trigonal LaY$_3$Ge$_{13}$Ru$_4$ (space group P-3) | ML-r2SCAN meta-GGA | saturation magnetic polarisation J$_s$ 0.016 T